According to ML-r2SCAN meta-GGA, MgRuP in No. 62 has a plasma frequency ωp of 3.63 eV.
At the ML-r2SCAN meta-GGA level, ZrNb2Ru in No. 71 shows a plasma frequency ωp of 5.57 eV.
At the ML-r2SCAN meta-GGA level, Mn2Pt8Nb in No. 12 shows a plasma frequency ωp of 2.56 eV.
At the ML-r2SCAN meta-GGA level, CdSb2 in P-3m1 shows a plasma frequency ωp of 6.85 eV.
At the ML-r2SCAN meta-GGA level, Li4Y3ThS8 in No. 166 shows a plasma frequency ωp of 2.46 eV.
According to ML-r2SCAN meta-GGA, YCu4Zn8 in No. 139 has a plasma frequency ωp of 5.22 eV.
According to ML-r2SCAN meta-GGA, Hf3IrN in No. 74 has a plasma frequency ωp of 2.81 eV.
According to ML-r²SCAN+rVV10, Ni2GeTe3 in P21 has a plasma frequency ωp of 2.77 eV.
According to ML-r2SCAN meta-GGA, Au3Sn11 in No. 71 has a plasma frequency ωp of 5.37 eV.
At the ML-r2SCAN meta-GGA level, Ca2Ni4GaGe3 in No. 115 shows a plasma frequency ωp of 4.69 eV.
According to ML-r2SCAN meta-GGA, Li2Al9Zn in P63/mmc has a ħω_p (r²SCAN) of 7.26 eV.
At the ML-r2SCAN meta-GGA level, Ta6Mn2Nb5AlGa5 in No. 10 shows a plasma frequency ωp of 2.44 eV.
At the ML-r2SCAN meta-GGA level, La5Co2Cu in No. 140 shows a plasma frequency ωp of 2.18 eV.
At the ML-r2SCAN meta-GGA level, MnGa2Al6 in No. 189 shows a plasma frequency ωp of 5.60 eV.
At the ML-r2SCAN meta-GGA level, Ca2Rh3PtSn4 in No. 115 shows a plasma frequency ωp of 4.04 eV.
According to ML-r2SCAN meta-GGA, La3Ni2Pt2Ge4 in Immm has a plasma frequency ωp of 3.25 eV.